Estimates for ideal, clean interfaces

surrogate r2SCAN+rVV10 predicts that I4/mcm CuAl2(110) on a Fm-3m Co2MnSn(111) substrate has a work of separation W_sep of 3.97 J/m2.

surrogate r2SCAN+rVV10 gives P4/nmm PaAs2(001) on a P6_3mc CdS(10-10) substrate (remark: this method failed a lab check: work of separation) a work of separation W_sep of 0.86 J/m2.

surrogate r2SCAN+rVV10 predicts that Pm-3m LiTl(110) on an Ama2 Sr2GeSe4(010) substrate (remark: this method failed a lab check: work of separation) has a work of separation W_sep of 0.72 J/m2.

surrogate r2SCAN+rVV10 gives P6_3/mmc Be(0001) on a P6_3/mmc V2AlC(10-10) substrate a work of separation W_sep of 2.31 J/m2.

surrogate r2SCAN+rVV10 predicts that Pnma Cs2S(001) on a Fm-3m AgCl(100) substrate has a work of separation W_sep of 0.71 J/m2.

surrogate r2SCAN+rVV10 gives Fd-3m LaRu2(100) on a Pm-3m CoGa(110) substrate a work of separation W_sep of 3.15 J/m2.

surrogate r2SCAN+rVV10 gives Ca(111) on SiC(10−10) (4H structure) (remark: this method failed its lab check) a work of separation W_sep of 2.84 J/m2.

surrogate r2SCAN+rVV10 gives Pm-3m Ti3AlN(100) on a Pnma LaYO3(001) substrate (remark: this method failed a lab check: work of separation) a work of separation W_sep of 1.82 J/m2.

surrogate r2SCAN+rVV10 predicts that Pnma LaRhO3(100) on an I4/mmm BaO2(001) substrate has a work of separation W_sep of 0.99 J/m2.

surrogate r2SCAN+rVV10 predicts that I4/m Nb5Se4(100) on a Fm-3m NdSb(100) substrate has a work of separation W_sep of 0.48 J/m2.

surrogate r2SCAN+rVV10 predicts that P63/mmc Hf(10-11) on F-43m AlP(110) (remark: this method failed a lab check: work of separation) has a work of separation W_sep of 2.62 J/m2.

surrogate r2SCAN+rVV10 gives I4/mmm In(110) on a R-3c GaF3(10-14) substrate (remark: this method failed a lab check: work of separation) a work of separation W_sep of 0.52 J/m2.